Machine-learning estimates (not first-principles results).

* Mn4O(VO4)2 in P2_1/c: ML-r2SCAN+U shifted to the HSE06 gap long-wavelength birefringence 0.096
* RhIrBiGe in F-43m: ML-r²SCAN R(450 nm) 51.3 %
* Cs2SnI2F2 in I4/mmm: ML-r2SCAN+rVV10 in-plane (ab) hole effective mass 0.300 m_0
* Ba2BiCo4O8 in Cmmm: ML-r²SCAN transverse sound velocity 2.50 km s⁻¹
* CoAlO2 in I-42d: ML-HSE estimated fundamental gap including spin–orbit effects 1.85 eV
* Ca2La2Ge2O9 in P2_1/c: ML-r²SCAN average volume per atom 14.7 Å^3/atom
* Sc3Ru3Te8 in Immm: ML-r²SCAN visible light transmission (VLT) through a 10 nm film 29.8 %
* C12H8N4S in C2/c: ML-r²SCAN Fröhlich coupling constant α for electrons 2.94
* YAu3O3 in P6_3/mmc: ML-r2SCAN+rVV10 lattice vibrational free energy at 298 K -10 meV atom⁻¹
* AlInAs2 (100) [zincblende (110)]/BaTe3 (100) heterojunction: ML-r2SCAN+rVV10 with HSE06 band edges conduction band offset (film relative to the substrate) 0.22 eV
* Zn3P10Pd5Pt3 in Cmcm: ML-r²SCAN ρλ product along the least favorable axis 53 ×10⁻¹⁶ Ω m²
* Zr14AlCoSi2O35 in P6_3/mmc: ML-r²SCAN lattice vibrational free energy at 600 K -24 meV atom⁻¹